ML estimates (not first-principles results).

ML-r2SCAN meta-GGA gives Pd2RhZr3 (space group #65) an estimated band-gap energy of 0.00 eV. ML-r2SCAN meta-GGA gives InCu4 (space group #43) an estimated band-gap energy of 0.00 eV. ML-r2SCAN meta-GGA gives Au3PtLa2Ge4 (space group #115) an estimated band-gap energy of 0.00 eV. ML-GGA-PBEsol predicts that Re2MoSi (space group #225) has an estimated band-gap energy of 0.00 eV.